None of the values below was calculated or measured; each is a machine-learned estimate of what the named method would yield. Some random noise has been added.

According to ML-HSE06, the interstitial detachment energy (cost of moving the added interstitial far from the cluster, all species neutral) for a single In2V defect in diamond-cubic germanium (Fd3̄m, no. 227) after capturing the Au interstitial equals 3.38 eV.
[ML-HSE06] The binding energy of the added interstitial for the Mo_i defect attached to the vacancy-dopant cluster BV in diamond cubic Si (Fd$\bar{3}$m, no. 227) (remark: all defects neutral) is 3.9 eV.
With the ML-HSE06 functional, the total binding energy (neutral cluster relative to all its separate neutral parts, positive if bound) for the dopant-decorated vacancy SnSiV in diamond-cubic Ge works out to 1.00 eV.
System: the (Ti_i + Se_Ge) complex in germanium; functional: ML-HSE06; binding energy (positive if they attract) (between neutral defects): about 1.8 eV.
Q: What is the ML-HSE06 pairing energy (neutral defects, energy released on pairing) for the Be–In complex (Be_Si–In_Si) in diamond cubic silicon? A: 1.1 eV.
Method: ML-HSE06; property: complex binding energy (energy released on pairing) for neutral pair from neutral constituents; structure: H on Ge's site next to interstitial F in zinc-blende SiGe (F-43m, an ordered alloy); value: 2.43 eV.
In ML-HSE06, the complex binding energy (isolated defects minus complex) for neutral pair from neutral constituents associated with the Zr–Hf complex (Zr_i–Hf_i) in diamond cubic Si is 1.4 eV.
ML-HSE06 complex binding energy for neutral pair from neutral constituents (> 0 is attractive) for Br on Si's site next to interstitial O in zinc-blende SiGe (F-43m, an ordered alloy): 0.8 eV.
According to ML-HSE06, the interstitial-to-cluster binding energy for interstitial Nb attached to a monovacancy with four Te substituted in its first shell in diamond-cubic Ge (Fd-3m) (remark: all defects neutral) equals 1.4 eV.
[ML-HSE06] The cluster binding energy (isolated neutral vacancy and dopants minus the neutral cluster) for a complex of one vacancy and one C and three Ga on adjoining lattice sites in diamond-cubic Ge (#227) is about 1.75 eV.
